Estimated by a model fitted to DFT

According to ML-predicted r2SCAN+rVV10, orthorhombic Bi2Al4O9(010) with a cubic PtP2(110) overlayer has a work of separation of 0.8 J/m2. At the ML-predicted r2SCAN+rVV10 level, Fd-3m LaPt2(110) on Pm-3m CoAl(110) shows a work of separation of 3.2 J/m2. At the ML-predicted r2SCAN+rVV10 level, rhombohedral InF3(10-14) with a cubic C(100) overlayer shows a work of separation of 1.6 J/m2. At the ML-predicted r2SCAN+rVV10 level, cubic GaN(110) with a tetragonal CdAs2(100) overlayer shows a work of separation of 1.1 J/m2. According to ML-predicted r2SCAN+rVV10, orthorhombic FeAl3Si2(001) with a tetragonal Ba2Nb5O9(001) overlayer has a work of separation of 2 J/m2. According to ML-predicted r2SCAN+rVV10, rhombohedral BaGeF6(01-12) with a TiSi2(010) (Cmcm) overlayer (remark: this method failed a lab check: work of separation) has a work of separation of 1.1 J/m2. According to ML-predicted r2SCAN+rVV10, Pnma IrGe(011) on Pm-3m Ti3AlN(110) has a work of separation of 4.4 J/m2. According to ML-predicted r2SCAN+rVV10, P4/mcc TaTe4(110) on Cmcm ZrSi(010) has a work of separation of 0.9 J/m2. At the ML-predicted r2SCAN+rVV10 level, hexagonal ZnO(10-10) with a cubic LuS(100) overlayer (remark: this method failed a lab check: work of separation) shows a work of separation of 1.7 J/m2. At the ML-predicted r2SCAN+rVV10 level, orthorhombic YF3(010) with a cubic SrS(100) overlayer shows a work of separation of 0.5 J/m2. At the ML-predicted r2SCAN+rVV10 level, Hf(0001) deposited on TiO2(001) (anatase structure) (remark: this method failed a lab check: a work of adhesion's change between two substrates) shows a work of separation of 2.7 J/m2. At the ML-predicted r2SCAN+rVV10 level, hexagonal Zr5Al3C(10-10) with a hexagonal LaZn5(10-10) overlayer shows a work of separation of 2.8 J/m2. According to ML-predicted r2SCAN+rVV10, cubic AlSb(110) with a tetragonal Ba2PbO4(110) overlayer has a work of separation of 1.9 J/m2. At the ML-predicted r2SCAN+rVV10 level, cubic TbZn(100) with a cubic NdCd(100) overlayer shows a work of separation of 2.6 J/m2. At the ML-predicted r2SCAN+rVV10 level, orthorhombic CaAg(001) with a tetragonal BaNb7O9(001) overlayer shows a work of separation of 1.5 J/m2. At the ML-predicted r2SCAN+rVV10 level, Ia-3 Sc2O3(110) on R-3c AlF3(11-20) shows a work of separation of 1.6 J/m2.